Surrogate-model predictions (not simulated directly):

Compound, Symmetry, Case, Theory, Result
Bi2Ti6N7, P-3m1, "neutral Bi vacancy, Bi-rich", ML-r²SCAN, ΔE_f -0.20 eV
Ba4ScIr3O12, C2/m, (11-1) surface, ML-r²SCAN, work function φ 3.26 eV